Estimated by a model fitted to DFT

Calculations on an extra, interstitial O atom beside W on the Hf site in polar orthorhombic HfO2 with ML-estimated HSE06 yield a Fermi-level-dependent binding energy at mid-gap of 1.11 eV.
With estimated HSE, we obtain for interstitial Mn next to interstitial vanadium (V, which isn't a vacancy) in diamond cubic Si (Fd-3m) a binding energy Eb for Mn(i)^{•} + vanadium(i)^{•} → (Mn(i)-vanadium(i))^{••} (energy released on pairing) of 0.64 eV.